Estimates, from a fitted model

Columns: ML-estimated average volume per atom [Å^3]; ML-estimated bulk modulus B [GPa]; ML-estimated highest Raman-active frequency [cm⁻¹]
Hf5GaO3, 14.6 192 497
Na2FeSi3Se8, 25 24.5 485
hexagonal AlMg2N3Sr (P6_3/mmc), 13.1 112 739
EuFe2SiBrO6, 14.1 91 1006
RbKSnF6, 16.9 24.0 583
CrFeAgPd, 14.7 123 248
La3Zr5Ga15O37, 11.9 160 807
MgAl, 19.6 52 298
La3MnInSe7, 26 52 248
CuH8Ir4Br2O2, 11.8 53 2355
SrSnS2, 26 43.6 262
ErNi2Sn, 16.6 119 218
ZnAu(SeO4)2, 14.0 38.3 931
BaBi2CuO5, 15.9 57 650
Nb2H8Os6Cl8O5, 16.1 28.8 2214
Al3Si9Zn36Ge, 16.0 83 335
C6H9O4Br, 10.1 12.4 3107
Si2BiH16Cl5O4, 14.5 10.1 2868
Ho5Cs2Sb, 39 20.4 153
C8H10ClN3Mg2, 11.0 18.0 3419
P2CTe2O2F2, 22 10.1 1623
PtC2Te2O8F2, 14.1 32.1 1384
Ba3TlH3Cl6, 25 26.7 1047
Ce2As7S, 22 74 297
Na2Si2Se5, 27 19.6 511
Sr3Al12Ir3.92Co0.08, 18.3 101 380
Yb0.05Sc5.95Te2Os, 22 78 272
Y3Mg9(OK)19Cl8, 19.6 45.8 599
YbSbS4, 23 41.9 390
HgH2O2, 11.5 28.6 3075
BaCaGaGeN, 23 55 557
Cd2.15In0.93Cu0.837Ag0.093Se4, 26 51 213